Estimates for ideal, clean interfaces

Task: estimate the surrogate r2SCAN+rVV10 result for the PrB6 (111) (Pm-3m)/CsCl (110) (Pm-3m) interface (remark: this method failed a lab check: work of separation).
Answer: interface separation energy 0.36 J/m^2

Task: estimate the surrogate r2SCAN+rVV10 result for the Pd4Se (001) (P-42_1c)/LuRh2 (100) (Fd-3m) interface.
Answer: interface separation energy 4.68 J/m^2

Q: What does surrogate r2SCAN+rVV10 give for Fd-3m LaMg2(100) on Fdd2 Y3Ge5(001)?
A: The interface separation energy is 2.17 J/m^2.

Task: estimate the surrogate r2SCAN+rVV10 result for I4/mmm WSi2(001) on Pna21 BeSiN2(100) (remark: this method failed a lab check: work of separation).
Answer: interface separation energy 2.42 J/m^2

Q: What does surrogate r2SCAN+rVV10 give for the KI (100) (Fm-3m)/TmOI (001) (P4/nmm) interface?
A: The interface separation energy is 0.17 J/m^2.

Q: What does surrogate r2SCAN+rVV10 give for the YTaO4 (010) (P2/c)/La2O3 (0001) (P-3m1) interface?
A: The interface separation energy is 1.36 J/m^2.

Q: What does surrogate r2SCAN+rVV10 give for P63/mmc NiAs(10-10) on Fm-3m KBr(100) (remark: this method failed a lab check: work of separation)?
A: The interface separation energy is 0.24 J/m^2.

Task: estimate the surrogate r2SCAN+rVV10 result for the Ti (0001) (P6_3/mmc)/CuSe2 (010) (Pnnm) interface.
Answer: interface separation energy 4.17 J/m^2

Q: What does surrogate r2SCAN+rVV10 give for the ScSi (010) (Cmcm)/Zr5Si3 (10-10) (P6_3/mcm) interface?
A: The interface separation energy is 2.78 J/m^2.

Q: What does surrogate r2SCAN+rVV10 give for the LiF (100) (Fm-3m)/AgIn5Se8 (001) (P-42m) interface?
A: The interface separation energy is 0.25 J/m^2.

Q: What does surrogate r2SCAN+rVV10 give for the Pd3B (001) (Pnma)/LaFeO3 (100) (Pnma) interface (remark: this method failed a lab check: work of separation)?
A: The interface separation energy is 1.8 J/m^2.

Task: estimate the surrogate r2SCAN+rVV10 result for the Mg (0001) (P6_3/mmc)/ZnAl2O4 (111) (Fd-3m) interface (remark: this method failed a lab check: work of separation).
Answer: interface separation energy 2.28 J/m^2

Task: estimate the surrogate r2SCAN+rVV10 result for I4/mmm Mn3Ga(001) on Cmcm YSi(010).
Answer: interface separation energy 2.19 J/m^2

Q: What does surrogate r2SCAN+rVV10 give for Pm-3m HfRu(111) on P63/mmc Ti2AlN(0001)?
A: The interface separation energy is 4.9 J/m^2.

Q: What does surrogate r2SCAN+rVV10 give for the VB (010) (Cmcm)/Rb2P3 (111) (Fmmm) interface (remark: this method failed a lab check: work of separation)?
A: The interface separation energy is 2.38 J/m^2.

Q: What does surrogate r2SCAN+rVV10 give for Fm-3m Al(100) on Pmc21 AlInN2(010) [wurtzite (10-10)] (remark: this method failed a lab check: work of separation)?
A: The interface separation energy is 2.31 J/m^2.